Predictions of a model fitted to DFT.

| Compound | Theory | Remark | Formation energy [eV/atom] |
|---|---|---|---|
| In39Ge11Se50 glass | ML-r²SCAN+rVV10 | a learned potential made the glass | -0.43 |
| Si0.83Zr0.11B0.06O1.026N0.629 glass | ML-r²SCAN+rVV10 | a learned potential made the glass | -2.19 |
| Ni64Y16Nb12La8 glass | ML-r²SCAN | a learned potential made the glass | -0.18 |
| Ge12Se47S41 glass | ML-r²SCAN+rVV10 | a learned potential made the glass | -0.01 |